Surrogate-model predictions

{"compound": "Hf0.5Zr0.5O2 in hafnia's polar orthorhombic form, with Hf and Zr in alternate (001) planes", "system": "cadmium atom occupying a zirconium site paired with potassium substituting for hafnium", "method": "ML-HSE06", "remark": "shallow levels aren't counted", "energy of the -3/-5 transition below the conduction band bottom [eV]": 3.3}
{"compound": "3C-SiC", "space_group": "F-43m", "system": "Ru on Si's site next to Zn on C's site", "method": "estimated HSE06", "remark": "shallow levels aren't counted", "transition level below conduction band (+2/+1) [eV]": 2}